Surrogate-model predictions

| Compound | Space group | System | Method | Result |
|---|---|---|---|---|
| NiSi | Pnma | Bi migration by the vacancy mechanism, orthorhombic, on Ni's site, paired with a vacancy of Ni | ML-r2SCAN | energy barrier for diffusion (excluding formation) 2.51 eV |
| bixbyite Y2O3 | - | interstitially diffusing S in charge state +2 | surrogate r2SCAN | migration barrier 1.56 eV |